Estimates, from a fitted model

compound | ML-estimated band gap [electron-volts]
Hf0.98Zr0.02Se2 | 1.2
Ba3GeSe5 | 2.1
SmN0.04Cl0.96O | 4.7
Fm-3m Cs2AgBi0.7As0.3I6 | 1.7
zirconium titanium oxide Zr0.7Ti0.3O2 | 3.8
Ag6As4Hg3O12 | 2.5
Sm2Ni0.02Te0.98CoO6 | 2.5
As10B40Co8In3 | 1.7
strontium gallium indium phosphide Sr3Ga0.98In0.02P3 | 1.3
CsS6TeTl2 | 2.0
GaSi0.95AgGe0.05Se4 | 2.6
gallium iridium sulfide Ga32Ir6S21 | 1.9
V6Rh11O26 | 0.9
potassium bromide KBr3 | 2.5
gallium indium phosphide Ga0.9In0.1P | 2.2
cesium sodium bromide Cs0.89Na0.11Br | 6.8
thulium indium selenide TmIn3Se6 | 1.2
K2TeI5.97Br0.03 | 1.4
LiCa2Al0.92In0.08C4N8 | 4.4
InAg1.75Sb5.75Se10.2S0.8 | 1.1
barium tin bismuth selenide Ba3Sn1.04Bi1.96Se8 | 0.9
CrSb1.62Br0.38 | 0.28
Te2Mo0.9W0.1 | 0.8
Cmc21 Hf0.83GeSe3Te | 1.0
CuHIO | 1.9
Cu2ZnSn0.27Ge0.73S4 | 1.9
Nb2Cd3Sn4Se6O27 | 3.7
Mo0.6Te0.4O3 | 2.8
BiBr0.2OCl0.8 | 3.1
P6222 FeGa2 | 0.39
Y2AlVO8 | 3.2
KHg4In5Se12 | 1.5